Estimates for ideal, clean interfaces

compound  method  remark  result
Sr (001)/N-terminated MoN (11−20) interface  ML-estimated r2SCAN+rVV10  this method has passed no lab check, and failed one on pairs that react  separation work 2.12 J/m2
orthorhombic CrB (111)/rhombohedral RbHoSe2 (10-11)  ML-estimated r2SCAN+rVV10  this method failed a lab check: work of separation  ideal work of separation (W_sep) 0.86 J/m2
hexagonal ZrNi3 (10-10)/cubic LaH2 (110)  ML-estimated r2SCAN+rVV10  -  ideal work of separation (W_sep) 2.1 J/m2
tetragonal Cu2HgGeS4 (103)/orthorhombic Si2N2O (100)  ML-estimated r2SCAN+rVV10  -  ideal work of separation (W_sep) 1.68 J/m2
P63/mmc Ti(0001) on Fm-3m YH2(110)  ML-estimated r2SCAN+rVV10  -  ideal work of separation (W_sep) 2.35 J/m2
B2 TiTc (100)/hexagonal BN (0001)  ML-estimated r2SCAN+rVV10  this method failed a lab check: work of separation  ideal work of separation (W_sep) 1.03 J/m2
cubic VH2 (110)/C-type Dy2O3 (110)  ML-estimated r2SCAN+rVV10  this method failed a lab check: work of separation  ideal work of separation (W_sep) 1.68 J/m2
orthorhombic ZrGe2 (010)/fcc Cu (110)  ML-estimated r2SCAN+rVV10  -  ideal work of separation (W_sep) 2.79 J/m2